# ML estimates for real and hypothetical materials

When hexagonal PdBSi in No. 194 is calculated with ML-PBEsol, the bulk modulus K is 187 GPa. When tetragonal Ti<sub>4</sub>BaGe<sub>7</sub> (118) in No. 119 is calculated with ML-r2SCAN, the surface energy per unit area is 1.01 J m⁻².